Estimates, from a fitted model

# ML-estimated enthalpy of formation from the elements [eV/atom]; ML-estimated thermal conductivity [W/mK]; ML-estimated Debye temperature Θ_D [K]
TcFe3O8 -1.61 5.3 470
Ag₃Y -0.23 42.3 220
Ir₄Ca₅ -0.32 13.4 230
SrH2O2 -2.01 8.1 340
KBaH3 -0.49 3.12 270
As₄Te₃ -0.06 1.12 200
AgErTe2 -0.99 0.92 180
InCu₃ -0.06 116 270
Pt₄Li₁₇ -0.33 65 260
TaF2 -2.29 5.0 280
LiCs₂ClO (space group No. 221) -1.78 0.64 170
Te0.86Se0.14 -0.04 1.31 150
Cs2Se -1.32 0.78 110
Bi3AsSeIBr9 -0.59 0.352 120
HoBrO -3.29 3.44 230
Be₂N -0.93 54 1300
MgGe₂ -0.12 10.7 300
Li₆Sr₃As₂O₁₁ -2.46 2.24 480
CaSO₃ -2.40 2.52 410
HoPS₄ (space group No. 141) -1.22 2.58 280
BiS₀.₈₄Se₀.₁₆I -0.39 0.63 130
CdCa₆LiN₅ -0.82 3.04 430
Ba3As2 -1.24 0.89 180
BiCuLi₅S₃Br₄ -1.19 0.81 220